Crystal, Symmetry, Method, Imaginary part of the dielectric constant due to interband transitions at 1.5 eV
BaSr3Pd, Pm-3m, ML-r²SCAN, 13.7
cubic MgTiRhPd intermetallic, F-43m, ML-r²SCAN, 15.8